Surrogate-model predictions

According to ML-estimated HSE06, Ca on Zr's site next to Y on Hf's site in HfZrO4 in Pc (an ordered alloy) has a defect-pair binding energy for Ca_Zr(0) + Y_Hf(0) → Ca_Zr–Y_Hf(0) of 0.6 eV.

According to estimated HSE06, the 1NN complex of the Li-on-Si substitution with Ga on the Si sublattice in low quartz (SiO2) has a Fermi-level-dependent binding energy at the conduction band's bottom of -2.31 eV.

According to surrogate HSE06, interstitial Fe adjacent to Mg occupying one Ga site in α-GaN has a binding energy of the pair in charge state +1 of 1.46 eV.

At the ML-predicted HSE06 level, La on the Ga site next to a Li atom occupying a Ga site in β-Ga2O3 shows a binding energy at E_F = the conduction band's bottom of 0.31 eV.

According to ML-HSE06, the first-neighbour pair formed by the Ta_Hf substitutional defect and a single Sn atom replacing Hf in hafnon (HfSiO4) has a binding energy associated with Sn_Hf(-2) + Ta_Hf(-1) → Sn_Hf–Ta_Hf(-3) of -0.17 eV.

At the ML-HSE06 level, a Ba atom occupying a Si site next to C in place of one N atom in β-Si3N4 shows a binding energy when E_F lies at the conduction band's bottom of -1.69 eV.

According to estimated HSE06, the Cr_i defect next to one Li atom in an interstitial position in polar orthorhombic HfO2 in Pca21 has a fixed-charge binding energy (q = +5) of -0.36 eV.

According to surrogate HSE06, one H atom in an interstitial position adjacent to Ca at a site normally held by Si in diamond cubic Si has a E_B (neutral) of 1.88 eV.

According to ML-estimated HSE06, a nearest-neighbor pair of a Fe interstitial and Ta substituting for Ga in zinc-blende GaAs in F-43m has a binding energy (positive if they attract) (Ta_Ga(+1) + Fe_i(0) → Ta_Ga–Fe_i(+1)) of 0.29 eV.

At the ML-estimated HSE06 level, an Ag atom occupying a Be site next to B replacing a Be atom in wurtzite BeO shows a complex binding energy, Ag_Be(-1) + B_Be(+1) → Ag_Be–B_Be(0) of 1.08 eV.

At the ML-estimated HSE06 level, selenium on the oxygen site paired with a missing aluminum atom in α-Al2O3 shows a binding energy when E_F lies at the valence band's top of 5.01 eV.

At the ML-predicted HSE level, P on Si's site next to interstitial vanadium (V, which isn't a vacancy) in 4H-SiC in P63mc shows an E_bind for neutral pair from neutral constituents (positive means attraction) of 1.15 eV.

According to estimated HSE06, a C_F substitution paired with Sc at a Ca site in fluorite CaF2 has a fixed-charge binding energy for C_F(-1) + Sc_Ca(+1) → C_F–Sc_Ca(0) of 1.63 eV.

According to ML-estimated HSE06, the Li-on-Ga substitution in the first coordination shell of Zn on the Ga sublattice in zinc-blende GaP has a complex binding energy with E_F at mid-gap of -0.72 eV.

According to ML-HSE06, an extra, interstitial F atom beside a Cu atom at an interstitial site in zircon, ZrSiO4 has a binding energy (positive if they attract) (between neutral defects) of 5.04 eV.

At the estimated HSE06 level, a complex of iron replacing a zirconium atom and an iron interstitial in monoclinic ZrO2 in P21/c shows an association energy for Fe_Zr(-1) + Fe_i(+2) → Fe_Zr–Fe_i(+1) of 1.1 eV.

At the surrogate HSE06 level, a C_La substitution next to substitutional C on the O sublattice in rhombohedral LaAlO3 in R-3c shows a binding energy for all-neutral constituents of 3.69 eV.

At the ML-HSE06 level, a carbon interstitial paired with an extra, interstitial carbon atom in zinc-blende InP in F-43m shows a fixed-charge binding energy (q = +2) of 2.02 eV.

At the ML-HSE06 level, Si on the C site next to a Cl_i interstitial in diamond (C) shows a binding energy (positive if they attract) (Si_C(0) + Cl_i(+1) → Si_C–Cl_i(+1)) of 0.32 eV.

According to ML-predicted HSE06, the B_Mg substitutional defect next to the C-on-O substitution in MgO in Fm-3m has a binding energy in the neutral charge state of 4.82 eV.

At the ML-HSE06 level, the P_Zn-V_O complex in B4 ZnO shows a neutral-state association energy of 0.21 eV.

According to ML-predicted HSE06, the As_Te-Mg_Zn pair in zinc-blende ZnTe has a binding energy (positive if they attract) (As_Te(+1) + Mg_Zn(0) → As_Te–Mg_Zn(+1)) of 0.33 eV.

According to ML-HSE06, a nearest-neighbor pair of Zn substituting for Mo and a Se_S substitution in 2H-MoS2 in P63/mmc has a fixed-charge binding energy (q = 0) of 0.19 eV.

At the estimated HSE06 level, the 1NN complex of a single C atom replacing N with P occupying one N site in bulk hexagonal BN shows a defect-pair binding energy for C_N(0) + P_N(+1) → C_N–P_N(+1) of 1.15 eV.

According to ML-HSE06, the 1NN complex of Si occupying one Sb site with the K-on-Ga substitution in zinc-blende GaSb has a binding energy with the Fermi level at the valence band's top of 0.59 eV.

According to surrogate HSE06, the nearest-neighbour configuration of the Cu interstitial and Y substituting for Sn in rutile SnO2 has a binding energy (positive if they attract) (Y_Sn(0) + Cu_i(+2) → Y_Sn–Cu_i(+2)) of 1.15 eV.

At the ML-HSE06 level, a nearest-neighbor pair of a Fe atom occupying an Al site and a C_N substitution in wurtzite AlN shows a binding energy (positive if they attract) (Fermi level at the valence band's top) of 1.23 eV.

At the surrogate HSE06 level, the 1NN complex of Cd occupying one W site with an extra Cu atom between lattice sites in 2H-WS2 shows a binding energy (positive if they attract) (Cd_W(-1) + Cu_i(+1) → Cd_W–Cu_i(0)) of 0.89 eV.

According to estimated HSE06, a complex of a S atom occupying an O site and a H atom at an interstitial site in bixbyite In2O3 has a reaction energy gain for S_O(0) + H_i(+1) → S_O–H_i(+1) of 0.15 eV.

At the ML-HSE06 level, the C_O-Si_La pair in hexagonal La2O3 shows a binding energy of the complex formed via C_O(-1) + Si_La(+1) → C_O–Si_La(0) of 1.34 eV.

At the ML-HSE06 level, interstitial Li as a nearest neighbour of S substituting for O in orthorhombic Si2N2O shows a charge-conserving binding energy for S_O(0) + Li_i(-1) → S_O–Li_i(-1) of 0.85 eV.